ML-r2SCAN and r2SCAN+rVV10 gives CdBAsS (R3m, #160) a high-frequency dielectric constant of 8.5.
ML-r2SCAN+rVV10 predicts that phosphorus silicon tin oxide glass (Si/(P+Si+Sn) = 0.17, Sn/(P+Si+Sn) = 0.06) (remark: a learned potential made the glass) has an energy of formation of -2.32 eV/atom.
ML-r2SCAN+rVV10 predicts that the (001) surface of (NO)(BF₄) (Pnma, #62) has an ionization potential (IP) of 9.55 eV.
ML-r2SCAN+rVV10 predicts that GaGeTe(0001) [R-3m] on a LaNbO₄(110) [C2/c] substrate (remark: this method failed a lab check) has a separation work of 0.33 J/m^2.
ML-HSE06 + spin-orbit coupling gives In0.0625Ga0.9375As0.8125P0.1875/In0.5Al0.1875Ga0.3125P on GaAs(001) (remark: this method failed a lab check) a valence band lineup (In₀.₀₆₂₅Ga₀.₉₃₇₅As₀.₈₁₂₅P₀.₁₈₇₅ measured from In₀.₅Al₀.₁₈₇₅Ga₀.₃₁₂₅P) of 0.52 eV.
ML-r2SCAN+rVV10 with HSE06 band edges gives the Bi(0001)/ZrO₂(001) (baddeleyite type) interface a barrier height Φ_Bn of 1.41 eV.
ML-r2SCAN+rVV10 predicts that TiZrTaOx glass (Ti:Zr:Ta = 49:39:12) (remark: a learned potential made the glass) has an energy of formation of -3.41 eV/atom.
ML-hybrid DFT (HSE06) gives LiVH₄P₄O₁₄ (P-1, #2) an estimated electronic band gap of 3.58 eV.
ML-r2SCAN with HSE06 band edges predicts that a La₃In/CdSe(000-1) Schottky contact (remark: this method failed a lab check) has a barrier height Φ_Bn of -0.41 eV.
an ML model of a dielectric-dependent hybrid + spin-orbit coupling predicts that the β-Al₀.₇₅Ga₁.₂₅O₃/β-Al₁.₂₅In₀.₅Ga₀.₂₅O₃ heterojunction (substrate: β-Al₁.₅In₀.₂₅Ga₀.₂₅O₃(001)) (remark: this method failed a lab check) has a conduction band lineup (β-Al₁.₂₅In₀.₅Ga₀.₂₅O₃ measured from β-Al₀.₇₅Ga₁.₂₅O₃) of -0.26 eV.
ML-r2SCAN+rVV10 gives amorphous Ge19Si15Sn6Te60 (remark: a learned potential made the glass) a Young's modulus of 21.5 GPa.
ML-r2SCAN with HSE06 band edges predicts that Ta2AlC on AlSb(001) (remark: this method failed a lab check) has a barrier height Φ_Bn of 0.78 eV.